{"compound": "H10C8N6Cl2O3", "space_group": "P21/c", "method": "ML-r²SCAN+rVV10", "effective mass of electrons [m_0]": 6.1}
{"compound": "KBaY7Hf2MoO18", "space_group": "P-1, triclinic", "method": "ML-r2SCAN", "effective mass of electrons [m_0]": 10.4}
{"compound": "CsSnICl2", "space_group": "R3m", "method": "ML-r²SCAN+rVV10", "effective mass of electrons [m_0]": 0.32}
{"compound": "Mg4Zn9Hg5Te16Se2", "space_group": "R3, rhombohedral", "method": "ML-r²SCAN+rVV10", "effective mass of electrons [m_0]": 0.122}
{"compound": "AgAuCr2Se4", "space_group": "P-6m2", "method": "ML-HSE06 with spin-orbit coupling where it matters, over all directions", "effective mass of electrons [m_0]": 0.66}
{"compound": "BaBeP2O7", "space_group": "P-1, triclinic", "method": "ML-r2SCAN", "effective mass of electrons [m_0]": 0.53}
{"compound": "Rb3V5O14", "space_group": "P31m, trigonal", "method": "ML-r2SCAN", "effective mass of electrons [m_0]": 2.55}
{"compound": "K2IrBr4F2", "space_group": "C2/m, monoclinic", "method": "ML-r²SCAN+rVV10", "effective mass of electrons [m_0]": 12.6}
{"compound": "K3Sr2Cl7", "space_group": "I4/mmm, tetragonal", "method": "ML-r²SCAN+rVV10", "effective mass of electrons [m_0]": 0.49}
{"compound": "BaRaSrPbSe4", "space_group": "P2/m", "method": "ML-r²SCAN+rVV10", "effective mass of electrons [m_0]": 0.39}
{"compound": "Mg2MoO4", "space_group": "Pbca, orthorhombic", "method": "ML-r²SCAN+U", "effective mass of electrons [m_0]": 6.9}
{"compound": "C14H14B2N2WO8S4", "space_group": "P-1, triclinic", "method": "ML-r²SCAN+rVV10", "effective mass of electrons [m_0]": 6.5}
{"compound": "La(OH)Se", "space_group": "P21/m, monoclinic", "method": "ML-r2SCAN", "effective mass of electrons [m_0]": 1.46}
{"compound": "Li2SnGeS4", "space_group": "P1, triclinic", "method": "ML-r²SCAN+rVV10", "effective mass of electrons [m_0]": 0.63}
{"compound": "Ra2HfSe2O2", "space_group": "R3, rhombohedral", "method": "ML-r²SCAN+rVV10", "effective mass of electrons [m_0]": 0.55}
{"compound": "Sr12Ca4BiAs3Te10", "space_group": "Pm, monoclinic", "method": "ML-r²SCAN+rVV10", "effective mass of electrons [m_0]": 0.44}
{"compound": "CdInAlSe4", "space_group": "I-4, tetragonal", "method": "ML-r²SCAN+rVV10", "effective mass of electrons [m_0]": 0.193}
{"compound": "Ag4ScIn3S8", "space_group": "R-3m, rhombohedral", "method": "ML-r2SCAN", "effective mass of electrons [m_0]": 0.263}
{"compound": "Pr2B4O8ICl", "space_group": "P-1", "method": "ML-r²SCAN+rVV10", "effective mass of electrons [m_0]": 3.2}
{"compound": "NdGaGe3O9", "space_group": "P4/n, tetragonal", "method": "ML-r2SCAN", "effective mass of electrons [m_0]": 0.38}
{"compound": "C17H16N2", "space_group": "P-1", "method": "ML-r²SCAN+rVV10", "effective mass of electrons [m_0]": 5.6}
{"compound": "SrTh2B2O8", "space_group": "R-3m, rhombohedral", "method": "ML-r²SCAN+rVV10", "effective mass of electrons [m_0]": 2.9}
{"compound": "C18H28N2O2", "space_group": "P-1, triclinic", "method": "ML-r²SCAN+rVV10", "effective mass of electrons [m_0]": 5.7}
{"compound": "RbCr3O5", "space_group": "C2/m, monoclinic", "method": "ML-r2SCAN", "effective mass of electrons [m_0]": 4.8}
{"compound": "Ba8Ge2Te3P4S", "space_group": "P21/c", "method": "ML-r²SCAN+rVV10", "effective mass of electrons [m_0]": 0.79}
{"compound": "LaNa(SeO4)2", "space_group": "P-1", "method": "ML-r2SCAN", "effective mass of electrons [m_0]": 0.66}
{"compound": "KSbH2Cl8", "space_group": "P-1, triclinic", "method": "ML-r²SCAN+U+rVV10", "effective mass of electrons [m_0]": 2.8}
{"compound": "Na5BO4", "space_group": "I222, orthorhombic", "method": "ML-HSE06 + spin-orbit coupling", "effective mass of electrons [m_0]": 0.52}
{"compound": "KCa2F5", "space_group": "I4/mcm", "method": "ML-r²SCAN+rVV10", "effective mass of electrons [m_0]": 0.62}
{"compound": "COBr2", "space_group": "C2, monoclinic", "method": "ML-r²SCAN+rVV10", "effective mass of electrons [m_0]": 2.9}
{"compound": "TlCl", "space_group": "Pm-3m", "method": "ML-r²SCAN+rVV10", "effective mass of electrons [m_0]": 0.28}
{"compound": "AgCuSb2Se4", "space_group": "P-1, triclinic", "method": "ML-r2SCAN", "effective mass of electrons [m_0]": 0.40}